Formula, Theory, Interface energy [J/m²]
ScB₁₂–InAlAs₂ (001) interface, ML-DFT (r2SCAN), 1.53